Estimates for ideal, clean interfaces

XeF2(101) covered by Pt3Te4(0001) by ML-estimated r2SCAN+rVV10 (remark: this method failed a lab check: work of separation) => work of separation W_sep 0.21 J/m²
K3Sb(10-11) covered by TiN(100) by ML-estimated r2SCAN+rVV10 (remark: this method failed a lab check: work of separation) => work of separation W_sep 0.35 J/m²
rhombohedral BaTiO3(11-20) covered by CaF2(110) by ML-estimated r2SCAN+rVV10 => work of separation W_sep 1.08 J/m²
Na2Te(111) covered by Rb2Se(111) by ML-estimated r2SCAN+rVV10 => work of separation W_sep 0.32 J/m²